Estimates from a network trained on simulations for possibly hypothetical materials (not simulated directly):

We ran ML-DFT-r2SCAN on Y₇Mg₆TaTi₅Au₃ (Pmma) and found that its DOS at EF is 0.7 per eV per atom.
We ran ML-DFT-r2SCAN on Zr₂OsGe (P6₃mc) and found that its DOS at EF is 0.61 per eV per atom.
When LaOsP (P4/nmm) is calculated with ML-r²SCAN+rVV10, the DOS at EF is 0.36 per eV per atom.
We ran ML-DFT-r2SCAN on Pr2AgZn (Amm2) and found that its DOS at EF is 0.9 per eV per atom.